A fitted model's guesses for materials that may not exist

Calculations on Ho on α-Ga2O3(11-20) with ML-r²SCAN yield an interfacial energy γ of -7.1 J/m2.